At the ML-r2SCAN+D3 level, glassy Ge–As–Se–S (12 at.% Ge, 29 at.% As, 25 at.% Se and 34 at.% S) (remark: a learned potential made the glass) shows a formation energy of -0.11 eV/atom.
According to ML-r²SCAN, S3SbYb (R-3, #148) has a formation energy of -1.08 eV per atom.
According to ML-r²SCAN, a dilute Hf solute in Ti (Fm-3m) has a heat of solution from its element of 0.26 eV.
According to ML-r²SCAN, Tm2O2(CN2) (P-3m1) has an electronic permittivity of 3.82.
According to ML-r²SCAN, the BCo5Si2(211) surface (I4/mcm, #140) has a surface energy of 2.06 J/m².
According to ML-r²SCAN, the CLa3Se2(001) surface (C2/m, #12) has a surface energy of 0.96 J/m².
According to ML-r²SCAN, TiNbPd2 (Pmmm) has a plasma frequency of 5.28 eV.
According to ML-r²SCAN, the chalcopyrite GeMgP2(110) surface has an ionization energy of 5.66 eV.
At the ML-r2SCAN+rVV10 level, C22H16NiN14S2 (C2/m, #12) shows a shear modulus of 6.1 GPa.
According to ML-r2SCAN+rVV10, BrITl2 (P31c, #159) has a hole mass of 0.62 m_e.
At the ML-r²SCAN level, L21 Ag2DyIn shows a phonon-limited resistivity at 300 K of 19.1 μΩ cm.
At the ML-HSE level, glassy Si-Ti-Y-O-N (cation ratio Si:Ti:Y = 40:31:29, N/(N+O) = 0.32) (remark: a learned potential made the glass) shows an estimated gap with tail states of 3.34 eV.